Machine-learning estimates, not calculations

estimated HSE06 predicts that a vacancy left by a missing Si atom and Na at an interstitial site on neighbouring sites in alpha-quartz SiO2 (P3221) (remark: shallow levels aren't counted) has a ε(0/-1) − E_V of 2.73 eV. surrogate HSE06 predicts that an extra O atom between lattice sites in the first coordination shell of Fe at an interstitial site in monoclinic HfO2 (remark: shallow levels aren't counted) has a transition level above valence band (-1/-2) of 4.17 eV. ML-estimated DFT-HSE06 gives interstitial vanadium paired with C substituting for Ga in wurtzite GaN (remark: shallow levels aren't counted) a transition level above valence band (+3/+2) of 1.25 eV. ML-HSE06 predicts that La on Ga's site next to Ti on Ga's site in β-Ga2O3 (remark: shallow levels aren't counted) has a transition level above valence band (+2/+1) of 0.3 eV.